Task: estimate the ML-HSE06 + SOC result for CdTe/Zn0.3125Mg0.6875Te on ZnTe(001) (remark: this method failed a lab check).
Answer: conduction band lineup (second layer measured from the first layer) 0.81 eV